# Estimates from a network trained on simulations (not simulated directly)

With ML-r2SCAN, we obtain for ordered In2Pb2Se2.5S2.5 (space group C2/m) a mean electron effective mass of 0.29 m_e.
Calculations on Y2P4O13 (space group Fmmm) with ML-r2SCAN+rVV10 yield a mean electron effective mass of 0.72 m_e.
Calculations on TlSrTeBr (space group Cmmm) with ML-r2SCAN+rVV10 yield a mean electron effective mass of 0.45 m_e.
With ML-r2SCAN, we obtain for BaAlSi4O3As5 (space group Cmc21) a mean electron effective mass of 0.46 m_e.
With ML-r2SCAN, we obtain for K2CdSb2O7 (space group C2/c) a mean electron effective mass of 0.38 m_e.
Calculations on NaCeAgSe3 (space group P21/m) with ML-r2SCAN+rVV10 yield a mean electron effective mass of 38 m_e.
With ML-r2SCAN+U, we obtain for BaMnSnF6 (space group P3) a mean electron effective mass of 0.96 m_e.
With ML-r2SCAN, we obtain for AcY(PO4)2 (space group P-3m1) a mean electron effective mass of 0.75 m_e.